Output of a DFT surrogate for real and hypothetical materials (not first-principles results)

We ran ML-r2SCAN meta-GGA on Y2Pt4P3 (No. 119) and found that its bulk modulus is 162 GPa.

We ran ML-HSE06 hybrid DFT on a substitutional C impurity at the P site in CuP10 (No. 2) (remark: further charges may be stable) and found that its transition level above valence band (0/-1) is 0.5 eV.

When the Cu interstitial in tricalcium disilicate (No. 14) is calculated with an ML model of the study of a defect (r²SCAN, against HSE06's band edges) (remark: further charges may be stable), the defect's formation energy in mid-gap, under the growth that favours it is 1.9 eV.

We ran an ML model of the study of a defect (r²SCAN, against HSE06's band edges) on a substitutional Cu impurity at the O site in tripotassium vanadate (No. 62) (remark: further charges may be stable) and found that its defect's formation energy in mid-gap, under the growth that favours it is 2.0 eV.

We ran ML-r2SCAN meta-GGA on C15H21NO3 (P21) (at 300 K) and found that its isotopically pure lattice thermal conductivity is 1.3 W/(m K).

When yttrium in molybdenum at 650 K is calculated with ML-r2SCAN meta-GGA, the free energy of segregation to grain boundaries is -1.4 eV.

When S vacancy (V_S) diffusion in Zn3MgS4 (No. 121) (ion charge: -2, path: the easiest) is calculated with ML-HSE06 on a learned potential's paths, the migration barrier is 1.5 eV.

When Zr8B5N3 (No. 166) is calculated with ML-r2SCAN meta-GGA, the resistivity at 300 K is 34 μΩ cm.

We ran ML-r2SCAN meta-GGA on Ca12Y12Ti2Cu3Ge3 (P4/mmm) and found that its estimated band gap is 0.0 eV.

We ran ML-r²SCAN+rVV10 with HSE06 band edges on Os(0001)/LiF(001) and found that its electron barrier is 6.6 eV.

When ZnRuO4 (Cmmm) is calculated with ML-r2SCAN meta-GGA, the estimated band gap is 0.0 eV.

We ran an ML model of the study of adsorption in HSE06 (starting from r²SCAN's structures) on a (21-31) slab of Sc6MgTe2 (No. 189) and found that its adsorption energy of H by HSE06 is -1.3 eV.

When amorphous Si0.53Al0.47OxNy (N/(N+O) = 0.09) is calculated with ML-r²SCAN+rVV10 (remark: a learned potential made the glass), the Young's modulus is 109 GPa.

When a substitutional Mg impurity at the Mn site in LiSr2MnH6 (No. 225) is calculated with ML-r²SCAN with HSE06 band edges (remark: further charges may be stable), the transition level above valence band (0/-1) is 1.7 eV.

When Ba3Sr2SnSeO10 (No. 8) is calculated with ML-r2SCAN meta-GGA (remark: without LO-TO splitting), the highest zone-center phonon is 741 cm-1.

When a substitutional Dy impurity at the Ga site in GaWN3 (No. 11) is calculated with ML-r²SCAN with HSE06 band edges (remark: further charges may be stable; 4f levels left out), the transition level above valence band (+1/0) is 0.3 eV.

We ran an ML model of the study of a defect (r²SCAN, against HSE06's band edges) on interstitial H in Y2TiO5 (Pnma) (remark: further charges may be stable) and found that its defect's formation energy in mid-gap, under the growth that favours it is 0.6 eV.

We ran ML-r²SCAN+rVV10 with HSE06 band edges on monoclinic TiS3(001)/monoclinic HgCdO2(11-1) and found that its valence offset (film less substrate) is 0.1 eV.

We ran ML-r2SCAN meta-GGA on Mg4NiPd3 (No. 166) and found that its plasma frequency is 6.6 eV.

When C19H11NO2IS (No. 2) is calculated with ML-r²SCAN+rVV10, the electron effective mass is 5 m_e.

We ran ML-r²SCAN+rVV10 with HSE06 band edges on monoclinic LaTaO4(001)/rhombohedral MgPdF6(01-12) and found that its valence offset (film less substrate) is 2.5 eV.

We ran an ML model of a dielectric-dependent hybrid with spin–orbit coupling on the β-(AlxGa1−x)2O3 (x = 0.25)/β-AlxIn1−xGaO3 (x = 0.75) interface, (010) orientation, at the in-plane lattice constant of β-AlGaO3 (remark: this method failed a lab check) and found that its hole barrier from the first layer into the second is 0.0 eV.

We ran ML-r2SCAN meta-GGA on a (001) slab of V4Mn3Ni (No. 47) and found that its work function is 4.3 eV.

We ran ML-HSE06 hybrid DFT on Zn2S3 (No. 187) and found that its estimated band gap is 1.8 eV.